Rb4Hf3Se6 (space group P3121)
functional: ML-r2SCAN+rVV10
cohesive energy (E<sub>coh</sub>): 4.42 eV per atom

Hf<sub>2</sub>FeOsPt<sub>12</sub> (space group Fm-3m)
functional: ML-DFT (r2SCAN)
spectral reflectance R(λ) at 650 nm: 60.2 %

BaPd<sub>2</sub>Si<sub>2</sub> (space group P4/nmm)
functional: ML-DFT (r2SCAN)
ρλ: 13.7 ×10⁻¹⁶ Ω m²

Zr<sub>6</sub>Sb<sub>3</sub>TeP<sub>6</sub>Pd<sub>2</sub> (space group P-6)
functional: ML-r2SCAN+rVV10
smallest principal plasma frequency: 1.21 eV

Sc3GaS6 (space group R3)
functional: ML-DFT (r2SCAN)
integrated IR intensity (strongest peak): 2435 km/mol

Ca<sub>2</sub>Nb<sub>2</sub>O<sub>7</sub> (space group Imma)
functional: ML-DFT (r2SCAN)
constant-volume specific heat capacity at 298 K: 0.565 J g⁻¹ K⁻¹

La<sub>2</sub>AuGa (space group Amm2)
functional: ML-DFT (r2SCAN)
solar absorptance at zero transmittance: 41.1 %

CaPt<sub>7</sub>Sb<sub>2</sub>Bi<sub>2</sub> (space group I4/mmm)
functional: ML-DFT (r2SCAN)
elastic stiffness constant C<sub>44</sub>: 31.9 GPa

Sc<sub>4</sub>Be<sub>2</sub>Sn<sub>2</sub>PbC<sub>3</sub> (space group Pm)
functional: ML-DFT (r2SCAN)
elastic stiffness constant C<sub>33</sub>: 166 GPa

PtPd<sub>5</sub> (space group C2/m)
functional: ML-DFT (r2SCAN)
density of states at the Fermi energy: 1.44 per eV per atom

amorphous B34Ti28Zr23Si15 oxide
functional: ML-r2SCAN with HSE06's shift
remark: a learned potential made the glass; this method failed a lab check
n(633 nm): 1.918

MoRh<sub>5</sub>As (space group P4/mmm)
functional: ML-DFT (r2SCAN)
Fermi velocity v<sub>F</sub> (rms): 4.23 ×10⁵ m/s